Machine-learning estimates, not calculations

estimated r²SCAN+rVV10 predicts that P-3m1 PtTe2(0001) on I4/m Ta4N5(001) has a work of separation of 1.1 J/m^2.
estimated r²SCAN+rVV10 gives the magnesium (0001)/Mg-ended magnesium diboride (0001) (aluminium diboride type) interface (remark: this method has passed no lab check, and failed one on pairs that react) a work of separation of 1.48 J/m^2.
estimated r²SCAN+rVV10 gives the Pt3Sn (111)/lanthanum oxybromide (001) (matlockite type) interface (remark: this method failed a lab check: a work of adhesion's change between two substrates) a work of separation of 0.43 J/m^2.
estimated r²SCAN+rVV10 predicts that a P21/m Zn3Mo2O9 (001)/C2/m arsenic telluride (001) junction has a work of separation of 0.31 J/m^2.
estimated r²SCAN+rVV10 gives the vanadium (110)/antimony trioxide (100) (valentinite type) interface (remark: this method failed a lab check: a work of adhesion's change between two substrates) a work of separation of 1.06 J/m^2.
estimated r²SCAN+rVV10 predicts that a Fm-3m actinium dihydride (110)/Fm-3m copper (111) junction has a work of separation of 1.63 J/m^2.
estimated r²SCAN+rVV10 gives the magnesium (0001)/silicon carbide (11−20) (4H structure) interface (remark: this method failed its lab check) a work of separation of 2.21 J/m^2.
estimated r²SCAN+rVV10 gives F-43m InAs(110) on P42/mnm MgF2(110) a work of separation of 0.3 J/m^2.
estimated r²SCAN+rVV10 gives Fm-3m TaN(100) on P63/mmc K3Sb(10-11) (remark: this method failed a lab check: work of separation) a work of separation of 0.57 J/m^2.
estimated r²SCAN+rVV10 gives a P-3m1 SrMg2N2 (0001)/Fm-3m rubidium hexachloroplatinate (111) junction a work of separation of 0.67 J/m^2.
estimated r²SCAN+rVV10 gives a Pnma zirconium monogermanide (001)/I4/mmm dysprosium oxytelluride (102) junction (remark: this method failed a lab check: work of separation) a work of separation of 1.44 J/m^2.
estimated r²SCAN+rVV10 predicts that I4/mcm Zr2Ni(110) on Cmcm Zr3AlN(010) has a work of separation of 3.74 J/m^2.
estimated r²SCAN+rVV10 predicts that a P-3m1 Cs2PtC2 (10-10)/P-3m1 lanthanum oxysulfide (01-11) junction has a work of separation of 0.24 J/m^2.
estimated r²SCAN+rVV10 gives a P-6m2 tantalum nitride (10-10)/Fm-3m sodium bromide (110) junction (remark: this method failed a lab check: work of separation) a work of separation of 0.28 J/m^2.
estimated r²SCAN+rVV10 predicts that a Pn-3m SiC2N4 (110)/I41/amd zirconium silicate (100) junction has a work of separation of 0.49 J/m^2.
estimated r²SCAN+rVV10 predicts that a P-3m1 CaMg2As2 (0001)/P-3m1 BaMg2As2 (0001) junction has a work of separation of 1.61 J/m^2.
estimated r²SCAN+rVV10 gives Pca21 ZrO2(100) on I4/mmm Ba4Sb2O(001) a work of separation of 0.99 J/m^2.
estimated r²SCAN+rVV10 gives a P63/mmc thallium indium disulfide (10-12)/F-43m zinc sulfide (110) junction a work of separation of 0.61 J/m^2.
estimated r²SCAN+rVV10 gives P42/nmc Nb4O5(100) on P-421m BaS3(001) (remark: this method failed a lab check: work of separation) a work of separation of 2.92 J/m^2.
estimated r²SCAN+rVV10 gives Im-3m Li(110) on I4/mmm La2O2Te(101) (remark: this method failed a lab check: work of separation) a work of separation of 0.79 J/m^2.
estimated r²SCAN+rVV10 gives a Fm-3m lithium hydride (100)/I-4 zinc aluminum selenide (100) junction a work of separation of 0.24 J/m^2.
estimated r²SCAN+rVV10 predicts that Ag(001) on LaOCl(001) (matlockite structure) (remark: this method failed a lab check: a work of adhesion's change between two substrates) has a work of separation of 0.46 J/m^2.
estimated r²SCAN+rVV10 gives a P63mc Ru7B3 (10-10)/R-3c magnesium carbonate (10-14) junction (remark: this method failed a lab check: work of separation) a work of separation of 0.97 J/m^2.
estimated r²SCAN+rVV10 predicts that a Pnma dicobalt silicide (001)/I4/mmm Sr2ZnN2 (001) junction (remark: this method failed a lab check: work of separation) has a work of separation of 2.1 J/m^2.